Estimates from a network trained on simulations (not simulated directly)

According to ML-r2SCAN+rVV10, rhombohedral Bi₃Pt₂ [R3̄c, no. 167] has an ε2 at 1.25 eV excluding the intraband (Drude) term of 43.7.

According to ML-r2SCAN, orthorhombic ZnIn₂Ir₂ [Immm, no. 71] has an ε2 at 1.25 eV excluding the intraband (Drude) term of 18.2.

According to ML-r2SCAN, monoclinic Ti₄Mo₂NbZr [P2₁/m, no. 11] has an ε2 at 1.25 eV excluding the intraband (Drude) term of 37.8.

According to ML-r2SCAN, orthorhombic Ga₄ZrSc [Immm, no. 71] has an ε2 at 1.25 eV excluding the intraband (Drude) term of 24.2.

According to ML-r2SCAN, monoclinic BiIn₆Pt₂ [C2/m, no. 12] has an ε2 at 1.25 eV excluding the intraband (Drude) term of 44.4.

According to ML-r2SCAN, La2ScRh3P4 [P4mm] has an ε2 at 1.25 eV excluding the intraband (Drude) term of 22.0.

At the ML-r2SCAN level, orthorhombic CoScGe₂ [Cmcm, no. 63] shows an ε2 at 1.25 eV excluding the intraband (Drude) term of 21.0.

At the ML-r2SCAN level, triclinic Ti₂Ca₂Sr₂Ba [P1̄, no. 2] shows an ε2 at 1.25 eV excluding the intraband (Drude) term of 21.4.

At the ML-r2SCAN level, rhombohedral CuSi₄Au₇ [R3̄m, no. 166] shows an ε2 at 1.25 eV excluding the intraband (Drude) term of 34.5.

According to ML-r2SCAN, triclinic Ir₁₆Fe₃Ga₁₀Sc₆Zr [P1̄, no. 2] has an ε2 at 1.25 eV excluding the intraband (Drude) term of 29.2.

At the ML-r2SCAN level, LaGaAl11 [C2/m] shows an ε2 at 1.25 eV excluding the intraband (Drude) term of 66.

At the ML-r2SCAN level, Ba3O2Ag4 [P6/mmm] shows an ε2 at 1.25 eV excluding the intraband (Drude) term of 6.0.

According to ML-r2SCAN, orthorhombic Rh₄Pt₆Zn₂₀Y₅ [Pmmm, no. 47] has an ε2 at 1.25 eV excluding the intraband (Drude) term of 31.3.

According to ML-r2SCAN, orthorhombic Y₆Te₂Al [Immm, no. 71] has an ε2 at 1.25 eV excluding the intraband (Drude) term of 23.4.

According to ML-r2SCAN, Ca3PtAu2 [Cmmm] has an ε2 at 1.25 eV excluding the intraband (Drude) term of 7.0.

At the ML-r2SCAN level, orthorhombic AuSn₃Sc₄Y₃Ba [Pmc2₁, no. 26] shows an ε2 at 1.25 eV excluding the intraband (Drude) term of 21.1.